Er3PbN [Pm-3m] was studied in ML-r2SCAN+rVV10, where its D_calc equals 11.5 g/cm^3.